crystal & symmetry & case & method & remark & result \\
\hline
rhombohedral LaCuF$_{6}$ & No. 166 & - & ML-r2SCAN meta-GGA & - & hole mass 4.6 m_e \\
monolayer MoSe2 on Nb2CS2 & - & - & ML-r2SCAN+rVV10 with HSE06 band edges & this method failed a lab check & electron barrier 1.64 eV \\
BaHgSiSe4 & Ama2 & - & ML-r2SCAN and r2SCAN+rVV10 & - & electronic permittivity 5.99 \\
K7Nb8O24 & R3m & (10-11) surface & ML-r2SCAN meta-GGA & - & surface energy 0.80 J/m2 \\
orthorhombic MgV$_{3}$Zn$_{11}$Ga$_{4}$Pt & No. 44 & - & ML-r2SCAN meta-GGA & - & phonon-limited resistivity at 300 K 59 μΩ cm \\
orthorhombic LiMgBr$_{3}$Cl$_{2}$ & No. 46 & - & ML-HSEsol & - & electronic permittivity 3.65 \\
NbCo$_{2}$Ga on top of GaN(0001) & - & - & ML-r2SCAN meta-GGA & - & interface energy 2.31 J/m² \\
Se3O2 & Cc & - & ML-r2SCAN and r2SCAN+rVV10 & - & electronic permittivity 4.55 \\